{"formula": "SrIF", "sg": "P4/nmm, tetragonal", "xc": "ML-r²SCAN with spin–orbit coupling", "conduction-band spin splitting [meV]": 0.0}